{"compound": "Lu2Ti2O5Se2", "space_group": "I4/mmm, tetragonal", "system": "neutral vacant O site (Va_O), O-rich limit", "method": "ML-DFT (r2SCAN)", "formation energy [eV]": 5.66}
{"compound": "Sc6Mg7Ge16", "space_group": "Fm-3m, cubic", "system": "neutral vacant Mg site (Va_Mg), Mg-rich limit", "method": "ML-DFT (r2SCAN)", "formation energy [eV]": 0.42}
{"compound": "Ga27As26N", "space_group": "P1", "system": "neutral Ga vacancy, Ga-rich", "method": "ML-DFT (r2SCAN)", "formation energy [eV]": 3.28}
{"compound": "Fe2MnIn", "space_group": "I4mm, tetragonal", "system": "neutral vacant Mn site (Va_Mn), Mn-rich limit", "method": "ML-DFT (r2SCAN)", "formation energy [eV]": 0.97}